Within ML-r2SCAN+rVV10 with HSE06 band edges, substitutional Cu on the Pb site (CuPb) in PbO (Pbcm) (optimal growth conditions for forming the defect) (remark: further charges may be stable) is found to have a formation energy ΔEf with the Fermi level at the center of the bandgap of 1.1 eV. Within ML-r2SCAN with HSE06 band edges, Li on Zn's site in Zn3Se2S (Cc) (in the growth that favours it most) (remark: further charges may be stable) is found to have a formation energy ΔEf with the Fermi level at the center of the bandgap of -0.1 eV. Within ML-r2SCAN with HSE06 band edges, substitutional Se on the F site (SeF) in BaTiF₆ (R3̄m) (optimal growth conditions for forming the defect) (remark: further charges may be stable) is found to have a formation energy ΔEf with the Fermi level at the center of the bandgap of 2.0 eV. Within an ML model of the study of a defect (r2SCAN+rVV10, against HSE06's band edges), substitutional Sn on the In site (SnIn) in Ag₃InGa₂Se₆ (I4̄) (remark: further charges may be stable) is found to have a defect formation energy at mid-gap under the most favorable growth conditions of 0.3 eV. Within an ML model of the study of a defect (r2SCAN+rVV10, against HSE06's band edges), the H interstitial (Hᵢ) in GaAs (F4̄3m) (remark: further charges may be stable) is found to have a defect formation energy at mid-gap under the most favorable growth conditions of 2.2 eV. The S self-interstitial (Sᵢ) in PtGeS (Pca2₁) (optimal growth conditions for forming the defect) was studied in ML-r2SCAN+rVV10 with HSE06 band edges (remark: further charges may be stable), where its formation energy ΔEf with the Fermi level at the center of the bandgap equals 3.5 eV. Substitutional O on the S site (OS) in Cu₆Zn₃Sn₃Se₄S₈ (Cm) (optimal growth conditions for forming the defect) was studied in ML-r2SCAN with HSE06 band edges (remark: further charges may be stable), where its formation energy ΔEf with the Fermi level at the center of the bandgap equals 0.8 eV. Within ML-r2SCAN with HSE06 band edges, Ge vacancy in BaMgGe14N20 (Ima2) (in the growth that favours it most) (remark: further charges may be stable) is found to have a formation energy ΔEf with the Fermi level at the center of the bandgap of 6.2 eV. The S interstitial (Sᵢ) in Ba₄MgZnO₆ (Cm) was studied in an ML model of the study of a defect (r2SCAN, against HSE06's band edges) (remark: further charges may be stable), where its defect formation energy at mid-gap under the most favorable growth conditions equals 2.8 eV. Within ML-r2SCAN+rVV10 with HSE06 band edges, S on the Ga site (SGa) in Ga₂S₃ (Iba2) (optimal growth conditions for forming the defect) (remark: further charges may be stable) is found to have a formation energy ΔEf with the Fermi level at the center of the bandgap of 1.4 eV. Substitutional F on the S site (FS) in MoS₂ (P6₃/mmc) (optimal growth conditions for forming the defect) was studied in ML-r2SCAN+rVV10 with HSE06 band edges (remark: further charges may be stable), where its formation energy ΔEf with the Fermi level at the center of the bandgap equals 1.4 eV. Sn on Te's site in CaSnTeO6 (P312) (in the growth that favours it most) was studied in ML-r2SCAN with HSE06 band edges (remark: further charges may be stable), where its formation energy ΔEf with the Fermi level at the center of the bandgap equals 3.6 eV. Within an ML model of the study of a defect (r2SCAN, against HSE06's band edges), Co on Hf's site in Cu2HfAlSeS3 (P1) (remark: further charges may be stable) is found to have a defect formation energy at mid-gap under the most favorable growth conditions of 0.8 eV. Within ML-r2SCAN with HSE06 band edges, F on O's site in SrTe2O6 (Cc) (in the growth that favours it most) (remark: further charges may be stable) is found to have a formation energy ΔEf with the Fermi level at the center of the bandgap of 0.4 eV. A vacant S site (VS) in Sr₃Ce₂Fe₂S₂O₆ (C2/m) (optimal growth conditions for forming the defect) was studied in ML-r2SCAN+rVV10 with HSE06 band edges (remark: further charges may be stable), where its formation energy ΔEf with the Fermi level at the center of the bandgap equals 1.9 eV. Substitutional H on the O site (HO) in Li₄Ta₃NbO₁₂ (R3) (optimal growth conditions for forming the defect) was studied in ML-r2SCAN with HSE06 band edges (remark: further charges may be stable), where its formation energy ΔEf with the Fermi level at the center of the bandgap equals 0.0 eV.